Surrogate-model predictions

At the surrogate r2SCAN+rVV10 level, R3m NiS (11-20) on P4mm BaTiO₃ (100) (remark: this method failed a lab check: work of separation) shows a work of interfacial separation of 0.8 J m-2.
At the surrogate r2SCAN+rVV10 level, R-3m KErTe₂ (0001) on R-3c Fe₂O₃ (0001) shows a work of interfacial separation of 0.8 J m-2.